Predictions of a model fitted to DFT for possibly hypothetical materials (not simulated directly).

ML-DFT (r2SCAN) predicts that B4 Hf2 V1 W3 (#5) has a ρλ of 17.5 ×10⁻¹⁶ Ω m².
ML-DFT (r2SCAN) gives Ba1 Ni4 Zn6 (#187) a ρλ of 14.6 ×10⁻¹⁶ Ω m².
ML-DFT (r2SCAN) gives Sc6NiAs2Te3 (C2/m) a ρλ of 36.5 ×10⁻¹⁶ Ω m².
ML-DFT (r2SCAN) gives Ba1 Sc1 Zn4 (#191) a ρλ of 19.3 ×10⁻¹⁶ Ω m².
ML-DFT (r2SCAN) predicts that Au8 Cu7 Ga14 Ge2 Ni1 Rh8 (#187) has a ρλ of 16.5 ×10⁻¹⁶ Ω m².
ML-DFT (r2SCAN) predicts that BaCa5AgBiPt5 (Pmma) has a ρλ of 38.0 ×10⁻¹⁶ Ω m².
ML-DFT (r2SCAN) gives Co3 Fe3 Ni4 Pt6 (#139) a ρλ of 10.5 ×10⁻¹⁶ Ω m².
ML-DFT (r2SCAN) gives Fe1 Ir8 Rh2 (#12) a ρλ of 11.1 ×10⁻¹⁶ Ω m².
ML-DFT (r2SCAN) gives Cu3 Ga6 Mg6 Ni2 Pd9 (#8) a ρλ of 12.2 ×10⁻¹⁶ Ω m².
ML-DFT (r2SCAN) gives Ni3 Pd6 Ru1 V1 (#99) a ρλ of 11.4 ×10⁻¹⁶ Ω m².
ML-DFT (r2SCAN) predicts that Na1 V2 Zn5 (#71) has a ρλ of 26.9 ×10⁻¹⁶ Ω m².
ML-DFT (r2SCAN) predicts that Ir1 Mg1 Nb1 Pt1 (#47) has a ρλ of 10.0 ×10⁻¹⁶ Ω m².
ML-DFT (r2SCAN) gives Au2 Ba1 Cu2 Ga1 Pd2 (#6) a ρλ of 17.4 ×10⁻¹⁶ Ω m².
ML-r2SCAN+rVV10 predicts that Tl3Gd2UO6 (C2/m) has a ρλ of 90 ×10⁻¹⁶ Ω m².
ML-DFT (r2SCAN) gives ordered Mg0.5Zn2.5Ir (#25) a ρλ of 14.5 ×10⁻¹⁶ Ω m².
ML-DFT (r2SCAN) predicts that C1 Ga1 Mn2 Y1 (#63) has a ρλ of 34.1 ×10⁻¹⁶ Ω m².
ML-DFT (r2SCAN) predicts that Ca1 Sn1 V6 (#38) has a ρλ of 24.9 ×10⁻¹⁶ Ω m².
ML-DFT (r2SCAN) gives Bi3 Si2 Sr3 (#123) a ρλ of 23.1 ×10⁻¹⁶ Ω m².
ML-DFT (r2SCAN) gives La1 P2 Pd2 Sr1 (#194) a ρλ of 27.9 ×10⁻¹⁶ Ω m².
ML-DFT (r2SCAN) predicts that Ga4Ni16Bi3Sb11 (Cmc21) has a ρλ of 20.8 ×10⁻¹⁶ Ω m².
ML-DFT (r2SCAN) predicts that Ag3 Ga2 La1 (#65) has a ρλ of 13.6 ×10⁻¹⁶ Ω m².
ML-DFT (r2SCAN) predicts that Al1 Cd1 Cu2 S4 (#121) has a ρλ of 28.4 ×10⁻¹⁶ Ω m².
ML-DFT (r2SCAN) gives Ca1 Mg3 Ni5 (#63) a ρλ of 15.6 ×10⁻¹⁶ Ω m².
ML-r2SCAN+rVV10 gives Nb1 Te2 Ti6 (#189) a ρλ of 24.6 ×10⁻¹⁶ Ω m².